Machine-learning estimates, not calculations

Q: What does estimated r²SCAN+rVV10 give for TaAs2(20-1) on top of MgAl2Se4(0001) (remark: this method failed a lab check: work of separation)?
A: The work of separation is 0.3 J/m².